Rough figures, taken from calculations and perturbed at random

{"compound": "monoclinic HfO2", "system": "Si on Hf's site next to Ti on Hf's site", "method": "approximate HSE06", "+1/0 level relative to the VBM [eV]": 0.87}
{"compound": "Hf0.5Zr0.5O2 in hafnia's polar orthorhombic form, with Hf and Zr in alternate (001) planes", "system": "extra O atom between lattice sites paired with H at an interstitial site at nearest-neighbour distance", "method": "approximate HSE06", "ε(+2/+1) − E_V [eV]": 1.32}